Approximate values from a learned model for materials that may not exist:

TlTa2S4 (Pmc21) by ML-r2SCAN → ε″ (interband, 1.25 eV) 1.12
GaSi3N5 (C2) by ML-r2SCAN → calculated density 3.90 g cm⁻³
tetragonal AsFSrZn (No. 129), Li atom occupying a Zn lattice site by ML-r²SCAN with HSE06 band edges (remark: further charges may be stable) → charge-state transition level (+1/0) under the CBM 1.68 eV
trigonal Br2PPa2 (No. 164) by ML-r²SCAN+rVV10 → C13 17 GPa